1. Si₂₄Se₄₇S (P1̄, #2): ML-DFT-HSE06 estimated band gap 2.51 eV
2. potassium selenide (R3̄m, #166): ML-DFT-HSE06 estimated band gap 2.89 eV
3. TiGaLaSrO₆ (R3, #146): ML-DD-r²SCANH with spin-orbit coupling estimated band gap 5.58 eV
4. GeVB₂O₆ (R3̄, #148): ML-DFT-HSE06 estimated band gap 3.30 eV
5. Sr3ZnV12O32 (P1): ML-DFT-HSE06 estimated band gap 2.23 eV
6. ordered K₀.₅Na₀.₅O (Cmme, #67): ML-DFT-HSE06 estimated band gap 4.17 eV
7. Hf₃GeO₈ (P4̄3m, #215): ML-DFT-HSE06 estimated band gap 6.17 eV
8. Ag₉Y₇Cs₁₅I₄₅ (P2₁/c, #14): ML-DFT-HSE06 estimated band gap 3.33 eV
9. Zn₃Ge₂Sb₄ (P4̄3m, #215): ML-DFT-HSE06 estimated band gap 0.00 eV
10. RuP2O7 (P21/m): ML-DFT-HSE06 estimated band gap 2.17 eV
11. Ga₂Na₃I₅ (C2/m, #12): ML-DFT-HSE06 estimated band gap 2.98 eV
12. ZnBa₂AsP (Pmmn, #59): ML-DD-r²SCANH with spin-orbit coupling estimated band gap 0.80 eV
13. Hf₃WTe₈ (P1̄, #2): ML-DFT-HSE06 estimated band gap 0.00 eV
14. ordered Sr₀.₂Ca₀.₈S (C2/m, #12): ML-DFT-HSE06 estimated band gap 3.39 eV
15. BeMgB₁₄ (Imma, #74): ML-DFT-HSE06 estimated band gap 1.76 eV
16. AlBa₃P₄ (Immm, #71): ML-DFT-HSE06 estimated band gap 0.00 eV